* Na1 P1 Sn1 (Cm): ML-r2SCAN K0 31.2 GPa
* a-Ta0.44Al0.25Zr0.26Ba0.05O2.045: ML-r2SCAN+rVV10 (remark: a learned potential made the glass) energy of formation ΔEf -3.26 eV/atom
* Mg3Ir–HfO2 interface, interfacial oxygen 4.5 nm⁻²: ML-r2SCAN (remark: a learned potential made the glass; this method failed a lab check) Φm,eff 3.61 eV
* Br9 K3 Mg1 Ti1 (P-1): ML-r2SCAN+rVV10 formation energy -1.71 eV/atom